The numbers that follow are not calculations or measurements: all are machine-learned estimates of what the specified method would give. Some random noise has been added.

[ML-predicted HSE06] The binding energy (energy released when two neutral defects form a neutral pair) for a defect pair in CdTe (F-43m) with one vanadium atom in an interstitial position next to the Pd interstitial is about 1.5 eV.
[ML-predicted HSE06] The binding energy (drop in energy from two distant neutral defects to one neutral pair) for Y on the Ge sublattice in the first coordination shell of a single S atom replacing Si in SiGe (F-43m) is 2.6 eV.
The ML-predicted r2SCAN+rVV10 number for the relaxed work of adhesion of an interface holding C at 8.7 atoms per nm² between Na(110) and LaAlO3(11-20) (rhombohedral perovskite structure) (remark: this method failed a lab check: a work of adhesion's change between two substrates) is 0.65 J/m².
The ML-predicted r2SCAN result for the relaxed separation energy per unit area of a film of CoAl(110) on Hf-ended aluminium diboride-type HfB2(0001) with H at 1/2 monolayer coverage at the interface (remark: not checked against measurements) is about 2.4 J/m2.
Our ML-predicted r2SCAN estimate of the interface segregation energy (lowest-energy interface site minus semiconductor bulk site) for Ga on the Si sublattice located at the Si(001)/Mo boundary (remark: an idealized interface) is about -1.01 eV.
Question: For the N_i defect in the first coordination shell of Al on the Ge sublattice in GeO2 (P42/mnm), what is the neutral complex binding energy in ML-predicted HSE06? Answer: about 1.0 eV.
At the ML-predicted r2SCAN level, the segregation energy per atom (most stable interface position minus a position inside the semiconductor) for the C_Si substitutional defect in the interfacial region of amorphous Hf2La2O7/Si(001) (remark: an idealized interface; a learned potential made the glass) is -1.1 eV.
Turning to β-YF3-type YF3(010) covered first with C at a coverage of 0.29 ML and then with TiN(001) (remark: not checked against measurements), the ML-predicted r2SCAN relaxed work of separation amounts to about 0.4 J/m².
Q: What is the ML-predicted r2SCAN relaxed film-substrate work of separation for the Bi(0001)/Nb2O5(111) (B-type pentoxide structure) junction incorporating H at a coverage of 1/3 ML (remark: not checked against measurements)? A: 0.12 J/m2.
If you need the segregation energy (energy change on moving the dopant from inside the semiconductor to its most stable interface site) for an extra Pd atom between lattice sites placed at the BaSi6-on-Si(001) interface (remark: an idealized interface), ML-predicted r2SCAN gives -1.87 eV.
The ML-predicted r2SCAN+rVV10 number for the impurity-modified work of separation of Nb(110) on GaN(10-10) (wurtzite structure) with Mg at 11.4 atoms per nm² where the two meet (remark: this method failed its lab check) is 2.57 J/m².
For a system consisting of the Rh2Ge/SiGe(001) heterointerface hosting Zr at an interstitial site (remark: an idealized interface), the ML-predicted r2SCAN interfacial segregation energy is -2.45 eV.
ML-predicted HSE06 | Pd occupying one Ge site paired with La on the Si sublattice at nearest-neighbour distance in SiGe, ordered as zinc blende (the real alloy is random) | neutral-pair binding energy | 2.46 eV
The entry for the nearest-neighbour configuration of the Zn-on-Si substitution and a single Sb atom replacing Si in SiGe records the ML-predicted HSE06 association energy (energy released on pairing, with all species neutral) as 1.3 eV.
Going by ML-predicted r2SCAN+rVV10, the separation energy per unit area (after relaxation, impurity kept on the side that minimizes the energy) for an interface holding Si impurities at 3.7e14 cm⁻² between In(101) and LiF(110) (rock salt structure) (remark: this method failed a lab check: a work of adhesion's change between two substrates) should be 0.46 J/m².
Note on the Cu(111)/baddeleyite-type HfO2(-111) interface after the addition of a sheet density of 1.0e15 Mg atoms per cm² (remark: this method failed a lab check: a work of adhesion's change between two substrates): relaxed separation work (lower of the values for leaving the impurity on the film or on the substrate) with ML-predicted r2SCAN+rVV10 is about 1.7 J/m2.
With the ML-predicted HSE06 functional, the capture energy (drop in energy on adding one neutral interstitial to the neutral cluster) for an interstitial Zn atom held at a monovacancy with three B substituted in its first shell in Ge works out to 4.32 eV.
